ML estimates for materials that may not exist.

With ML-r²SCAN, quasi-harmonic to first order, we obtain for Cu4InSn in F-43m a direction-averaged linear expansion coefficient α$_L$(300 K) computed with the r2SCAN functional of 22 10⁻⁶/K.
With ML-HSE06+SOC, we obtain for the GaAs$_{0.0625}$Sb$_{0.9375}$/In$_{0.0625}$Al$_{0.625}$Ga$_{0.3125}$Sb heterojunction grown on Ge(110) (remark: this method failed a lab check) a ΔE$_v$ (GaAs$_{0.0625}$Sb$_{0.9375}$ relative to In$_{0.0625}$Al$_{0.625}$Ga$_{0.3125}$Sb) of 0.2 eV.
Calculations on the (100) surface of TaVCoMo in I4mm with an ML model of the study of adsorption in HSE06+D4 (starting from r²SCAN's structures) yield an energy change on hydrogen adsorption using the HSE06 hybrid functional with Grimme's D4 dispersion of -1.2 eV.
Calculations on an amorphous SiO$_2$/HfO$_2$ gate stack with 50% Ge–50% W oxide dipole layer with ML-r2SCAN meta-GGA (remark: a learned potential made the glass; this method failed a lab check; the HfO2 is largely crystalline) yield a change in threshold voltage of -0.20 V.
Calculations on a-Ge$_{0.78}$Al$_{0.22}$O$_x$ with ML-HSE06 hybrid DFT (remark: a learned potential made the glass) yield an estimated band gap E$_g$ including band-tail states of 4.7 eV.
With ML-r²SCAN with HSE06 band edges, we obtain for the VRh/InGaP$_2$ (110) metal-semiconductor junction (remark: this method failed a lab check) a barrier height Φ$_{Bn}$ of 0.8 eV.
Calculations on La2Ru2Sn in Amm2 with ML-r2SCAN meta-GGA yield an unscreened plasma frequency of 2.4 eV.
With ML-r²SCAN+rVV10, we obtain for a Pt (001) coating on YSi (010) (remark: this method failed a lab check) a work of separation of 4.3 J m⁻².